# Predictions of a model fitted to DFT

| compound | space group | case | method | remark | result |
|---|---|---|---|---|---|
| P-62m TaN(10-10) on C2/c Al2Ge2O7(100) | - | - | ML-r²SCAN+rVV10 with HSE06 band edges | this method failed a lab check | electron barrier 1.48 eV |
| Fe2V3As6O24Te | P1, triclinic | - | ML-HSE | - | predicted band gap 1.91 eV |
| 1L MoS2–Ti0.6Sc0.4O1.8 interface | - | - | ML-r²SCAN with hybrid band edges | a learned potential made the glass; this method failed a lab check | electron barrier 1.09 eV |
| C14H24O2 | P2_1, monoclinic | (110) face | ML-r²SCAN | - | ionization potential 5.50 eV |
| MoO3 (molybdic oxide) | P2_1/c, monoclinic | Nb_Mo | an ML model of the study of a defect (r²SCAN, against HSE06's band edges) | further charges may be stable | defect's formation energy in mid-gap, under the growth that favours it 2.00 eV |
| fcc palladium | - | Rh in dilute solid solution | ML-r²SCAN | - | heat of solution from its element 0.22 eV |
| amorphous W23Ge23As7Te47 | - | - | ML-r²SCAN | a learned potential made the glass | static dielectric constant 20.2 |
| KNaGa2Te3 | P2/m, monoclinic | (131) face | ML-r²SCAN+rVV10 | - | ionization potential 4.52 eV |
| VPtBiO6 | P4_2nm, tetragonal | - | ML-r²SCAN | without LO-TO splitting | highest zone-center phonon 743 cm-1 |
| Rb3Y2Zr6Ag3S18 | P21 | neutral S vacancy, S-rich | ML-r²SCAN+rVV10 | - | formation energy 2.69 eV |
| amorphous 49.5Y2O3·44.7Al2O3·5.8HfO2 | - | - | ML-r²SCAN | a learned potential made the glass | static dielectric constant 14.2 |
| 1L MoTe2–Al2Ca2O5 interface | - | - | ML-r²SCAN with hybrid band edges | a learned potential made the glass; this method failed a lab check | electron barrier 2.67 eV |
| Mg2HfMoO6 | P21/c | - | ML-r²SCAN+U | - | electron effective mass 3.1 m_e |
| Rb3CdB5O10 | P21/c | - | ML-r²SCAN | - | bulk modulus 35.5 GPa |
| YLi3P2 | C2/m | - | ML-r²SCAN | - | formation energy -1.13 eV/atom |
| FeCoTe3 | C2/m, monoclinic | - | ML-r²SCAN | without LO-TO splitting | highest zone-center phonon 240 cm-1 |
| amorphous Ta46Si30Y24 oxynitride with 29% N | - | - | an ML model of a learned potential | - | density 5.97 g/cm³ |
| LiGd6Al3Se14 | P3, trigonal | (0001) face | ML-r²SCAN+rVV10 | - | surface energy 0.68 J/m2 |
| bilayer CdTe | - | - | ML-r²SCAN+rVV10 | this method failed a lab check | work of separation 0.273 J/m² |
| interface of AlxGa1−xP (x = 0.25) with InxAl1−xAs (x = 0.3125), coherently strained to (001)-oriented GaAs | - | - | ML-HSE06 + SOC | this method failed a lab check | hole barrier from the first layer into the second -0.19 eV |
| AlFe4 | Fmmm, orthorhombic | (115) face | ML-r²SCAN | - | work function 4.70 eV |
| amorphous 20.8Nb2O5·37.6TiO2·13.4Al2O3·28.2HfO2 | - | - | ML-r²SCAN+rVV10 | a learned potential made the glass | density 5.23 g/cm³ |
| interface of AlAs1−xPx (x = 0.5) with In0.125Al0.125Ga0.75P, coherently strained to (001)-oriented AlP | - | - | ML-HSE06 + SOC | this method failed a lab check | electron barrier from the first layer into the second 0.45 eV |
| Pd8Si | I4/mmm, tetragonal | - | ML-r²SCAN | - | bulk modulus 189 GPa |